Surrogate-model predictions

formula; functional; remark; work of separation [J/m²]
P-3m1 Sb2Te(0001) on Cmcm YGe(111); ML-predicted r2SCAN+rVV10; -; 0.83
SrRuO₃(010)/WS₂(0001); ML-predicted r2SCAN+rVV10; this method failed a lab check: work of separation; 0.76
P21/c Ca3WO6(010) on F-43m CuBr(110); ML-predicted r2SCAN+rVV10; -; 0.89
Nb₃S₄(10-10)/PaN(100); ML-predicted r2SCAN+rVV10; -; 2.02